Surrogate-model predictions (not simulated directly).

MoNi2Cl4 (#87) | ML-r2SCAN meta-GGA | estimated smallest valence-to-conduction band separation at the same k-point: 1.19 eV
Ta2Sr4O9 (#176), vanadium incorporated on the Ta sublattice, defect formation energy minimized over growth conditions | ML-r2SCAN with HSE06 band edges (remark: further charges may be stable) | formation energy in the -1 charge state with the Fermi level at the valence band maximum: 4.76 eV
FeMgCuYO6 (#7) | ML-r2SCAN+U | elastic tensor component C11: 252 GPa
Cs3IrH6 (Fm-3m) | ML-r2SCAN meta-GGA | electron density-of-states effective mass: 1.46 mₑ
Ga3IrBa (#74) | ML-r2SCAN meta-GGA | interband contribution to ε_2 at 1.5 eV: 20.6
Ag3CuGaZn6La7 (#194) | ML-r2SCAN meta-GGA | Drude plasma energy (maximum over directions): 2.75 eV
NaCl-type TmN(100)/cubic LaAlO3(110) interface | ML-r2SCAN+rVV10 | shortest nearest-neighbour distance across the interface: 2.19 Å
MnZnB4Se8 (#5) | ML-r2SCAN and HSE06 | strongest IR peak position: 573 cm^-1
InSc8Ba2B8O9 (#225) | ML-r2SCAN meta-GGA | unscreened intraband plasma energy: 2.17 eV
PaMnMgBaO6 (Pc) | ML-r2SCAN+U | density of states effective mass of holes: 4.5 mₑ
Cu2AuF8 (P-1) | ML-r2SCAN+U | Fermi velocity v_F (rms): 1.34 ×10⁵ m/s
AlTa5Mg2Ge2 (#156) | ML-r2SCAN meta-GGA | R at λ = 450 nm: 48.8 %